# Properties predicted by machine learning for possibly hypothetical materials (not calculations)

With ML-r²SCAN+rVV10, we obtain for C₁₃H₁₀N₄Te (P1̄) a mh* of 5 mₑ.
Calculations on Y₂SiO₄Se (Pbcm) with ML-r2SCAN meta-GGA yield a mh* of 1.0 mₑ.
Calculations on C₁₀H₉IP₄OS (P1̄) with ML-r²SCAN+rVV10 yield a mh* of 7 mₑ.
With ML-r²SCAN+rVV10, we obtain for Th3Sb2F6 (P-62m) a mh* of 0.6 mₑ.
With ML-r²SCAN+rVV10, we obtain for C8H24AuIP2 (Cmcm) a mh* of 4 mₑ.
With ML-r2SCAN meta-GGA, we obtain for Nb₂Ba₂O₇ (C2/m) a mh* of 3.1 mₑ.
With ML-r²SCAN+rVV10, we obtain for C₁₈H₂₄Br₂N₄O₂ (P1̄) a mh* of 8 mₑ.
Calculations on Ra2LaScV3Bi3O17 (P-1) with ML-r2SCAN meta-GGA yield a mh* of 6 mₑ.
Calculations on CrPSe (P2₁3) with ML-r2SCAN meta-GGA yield a mh* of 0.5 mₑ.
Calculations on Cs4Mg3F10 (Cmce) with ML-r2SCAN meta-GGA yield a mh* of 19 mₑ.
Calculations on FrSH (I4/m) with ML-r²SCAN+rVV10 yield a mh* of 1.8 mₑ.
With ML-r2SCAN meta-GGA, we obtain for Mo₄CdS₈ (P6₃/mmc) a mh* of 1.4 mₑ.
Calculations on FeCdAg₄Ge₂S₈ (Amm2) with ML-r2SCAN meta-GGA yield a mh* of 4 mₑ.
With ML-r2SCAN meta-GGA, we obtain for RbVO₆HMn (Pbca) a mh* of 12 mₑ.
With an ML model of a calculation of effective masses (r²SCAN on HSE06's structure, without spin-orbit coupling), we obtain for TbAsO3 (P213) a mean hole effective mass mh* of 6 mₑ.
Calculations on Sr2Ga(OH)7 (C2/c) with ML-r2SCAN meta-GGA yield a mh* of 9 mₑ.
With ML-r2SCAN meta-GGA, we obtain for RbNa3SiSnO6 (Cm) a mh* of 8 mₑ.
Calculations on Hf2MgCd4As4O19 (P21) with ML-r²SCAN, averaged at 300 K, over all directions yield a mean hole effective mass mh* of 11 mₑ.
With ML-r²SCAN+U, we obtain for Ge₂VO₆ (P2₁/c) a mh* of 11 mₑ.
Calculations on GaY₃O₆ (Ia3̄) with ML-r2SCAN meta-GGA yield a mh* of 3 mₑ.
Calculations on MnAs₂Te₄ (C2/m) with ML-r²SCAN+rVV10 yield a mh* of 0.6 mₑ.
With ML-r²SCAN+rVV10, we obtain for ScLiRb₂Br₆ (Fm3̄m) a mh* of 1.4 mₑ.
With ML-r2SCAN meta-GGA, we obtain for In₂Li₂Rb₄BN₅ (C2/c) a mh* of 4 mₑ.
Calculations on WScVO4 (C2/m) with ML-r²SCAN+U yield a mh* of 6 mₑ.
With ML-r²SCAN+rVV10, we obtain for BiBaSe₂F (P4/nmm) a mh* of 0.4 mₑ.
Calculations on Sn₂GeS₃ (Cmc2₁) with ML-r2SCAN meta-GGA yield a mh* of 0.6 mₑ.
With ML-r²SCAN+rVV10, we obtain for PdNaPS₄ (I4/mcm) a mh* of 1.7 mₑ.
Calculations on VLiP₄H₄O₁₄ (P1̄) with ML-r²SCAN+U yield a mh* of 19 mₑ.
Calculations on Cr₂PbBaO₅ (P2) with ML-r²SCAN+U yield a mh* of 6 mₑ.
With ML-r²SCAN+rVV10, we obtain for Cs₂As₆Te (P1) a mh* of 1.7 mₑ.
Calculations on LiYZnAs2 (P3m1) with ML-r²SCAN+rVV10 yield a mh* of 0.3 mₑ.
Calculations on W₅Ru₅O₂₇ (Cc) with ML-HSE06 hybrid DFT yield a mh* of 4 mₑ.